Estimates, from a fitted model

Columns: ML-estimated atomic volume [Å³]; ML-estimated incompressibility [GPa]; ML-estimated shear modulus [GPa]; ML-estimated modulus of elasticity [GPa]
PrBr2 = 33, 21.3, 10.6, 28.2
RbZnTe2 (I-4m2) = 34, 20.5, 10.9, 27.8
Ba4La2Mg2O11 = 15.8, 97, 51, 128
K2Ba2S3O12 = 15.0, 41.1, 20.3, 50.1
Cs2MoBr6 = 34, 12.2, 6.3, 16.0
Fe7P = 11.6, 154, 75, 203
ClCoO3S = 15.2, 36.5, 20.8, 52
TlC4Ge4H2 = 16.3, 30.3, 20.2, 50.1
NbSeP2O9 = 13.6, 32.5, 33.1, 78
RbGeB3S7 = 22, 23.0, 14.8, 36.9
PrTlAs4O12 = 14.5, 66, 32.1, 82
ZrCo6S6 = 14.6, 111, 58, 150
NaTiMnO6 = 12.7, 49.7, 26.3, 66
ZrNiAu = 16.3, 157, 63, 173
Zr2Sb0.99Bi0.01N2 = 16.5, 112, 56, 142
HgH8C5.8O0.2Br2N2 = 12.9, 10.9, 4.76, 12.2
Ca6NbBr9O4 = 24, 26.2, 15.1, 38.2
Ti(SbO4)F (C2/c) = 12.4, 97, 63, 162
CaMo0.18W0.82O4 = 13.0, 84, 36.7, 93
Pr3Ge6N11 = 13.7, 138, 78, 196
H4CoSe2I2F8 = 16.0, 16.2, 7.9, 20.2
LiCrTi2O6 (C2/c) = 10.2, 140, 77, 197
Sc3Tl9O7 = 19.7, 36.2, 15.8, 41.1
KLaZr2O6 = 14.2, 142, 82, 202
NaHf2BaF11 = 14.0, 43.0, 21.1, 54
SrCl2O6 = 15.4, 28.5, 12.4, 32.1
AsH7Al4S2O2 = 15.0, 22.0, 14.2, 35.5
MnH4C6I0.06Br1.94N2 = 15.1, 15.2, 7.4, 18.6
Cs2Rb2Pr4Nb2O13 (C2/c) = 17.9, 68, 33.0, 85
Sc3Mn2Sb3O14 = 11.8, 178, 82, 211
CuH6Sr4S2O14 = 11.3, 57, 26.4, 68
Eu2C(OF)2 = 14.8, 69, 31.6, 82